# Neural-network predictions for materials that may not exist

- amorphous La50Si43Ta7 oxynitride with 5% N: an ML model of a learned potential mass density ρm 5.03 g/cm³
- Li2CeP2 (P-3m1), Li migration by the vacancy mechanism, charge: 2, path: the easiest: ML-HSE06 on a learned potential's paths barrier height for migration 0.75 eV
- As2ScZr (R-3m, rhombohedral): ML-DFT (r2SCAN) bulk elastic modulus 108 GPa
- monolayer PbI2 on Y(10-10): ML-r2SCAN+rVV10 with HSE06 band edges (remark: this method failed a lab check) Schottky barrier height for electrons 1.19 eV
- B4NZr3(11-20) surface (P-6m2, hexagonal): ML-DFT (r2SCAN) surface energy per unit area 2.93 J m-2
- In0.75Al0.25As0.1875P0.8125–InxGa1−xAs (x = 0.3125) heterointerface on a (110) GaAs substrate: ML-HSE06+SOC (remark: this method failed a lab check) electron barrier from In0.75Al0.25As0.1875P0.8125 into In0.3125Ga0.6875As -0.34 eV
- Cd4ZnSe5 (C2221), (601) surface, from the bulk band edges: ML-r2SCAN+rVV10 VBM depth below vacuum 5.97 eV
- CdK3O9Pu2 (Cm, monoclinic): ML-r2SCAN+U hole effective mass mh* 7.8 m0
- glassy Si16.8Mg11.7Y10.5O61: ML-r2SCAN+rVV10 (remark: a learned potential made the glass) material density 3.52 g/cm³
- GeHo2O5(10-1) surface (P2_1/c, monoclinic): ML-DFT (r2SCAN) surface energy per unit area 0.94 J m-2
- Mg5Fr2Sb4 (P-42m): ML-DFT (r2SCAN) bulk elastic modulus 27.3 GPa
- N2O2Pt (R-3m, rhombohedral), interstitial hydrogen atom: ML-hybrid DFT (HSE06) (remark: further charges may be stable) E(−/0) - E_VBM 2.75 eV
- In(101) bonded to SrMoO4(001): ML-r2SCAN+rVV10 with HSE06 band edges Schottky barrier height for electrons 0.75 eV
- amorphous Zr91La9 oxynitride with 42% N: ML-r2SCAN+rVV10 (remark: a learned potential made the glass) material density 5.64 g/cm³
- NaClO4·Ba2O (C2/c): ML-DFT (r2SCAN) me* 1.15 m0
- glassy GeTeSe (atomic ratio Ge:Te:Se = 29:59:12): ML-r2SCAN+rVV10 (remark: a learned potential made the glass) formation energy per atom (E_form) 0.02 eV per atom
- C4GaLa2Mn2Tm (Pm-3m, cubic): ML-DFT (r2SCAN) plasma frequency ωp 2.41 eV
- AgKSe2Sn (Imm2, orthorhombic): ML-hybrid DFT (HSE06) predicted band gap 1.00 eV
- Nd4P3Te (Cmmm): ML-DFT (r2SCAN) resistivity ρ at 300 K 22.4 μΩ-cm
- AsRbS2 (I-42m, tetragonal): ML-DFT (r2SCAN) bulk elastic modulus 13.4 GPa
- Mo3O12Y2 (Pba2, orthorhombic), fluorine at the oxygen position: ML-hybrid DFT (HSE06) (remark: further charges may be stable) E(−/0) - E_VBM 5.08 eV
- glassy SiO$_2$-Al$_2$O$_3$-P$_2$O$_5$ (molar ratio 92.5:5.4:2.2): ML-r2SCAN with HSE06's shift (remark: a learned potential made the glass; this method failed a lab check) predicted Tauc band gap 7.51 eV
- 1L WSi2N4 on an In(101) electrode: ML-r2SCAN+rVV10 with HSE06 band edges (remark: this method failed a lab check) Schottky barrier height for electrons 0.76 eV
- Pb3SnTe4 (R-3m, rhombohedral): ML-hybrid DFT (HSE06) predicted band gap 0.78 eV